Output of a DFT surrogate for materials that may not exist (not simulated directly).

Calculations on ordered Ga0.75Al0.25Fe2 [No. 160] with ML-r²SCAN yield a maximum plasma frequency of 4.97 eV.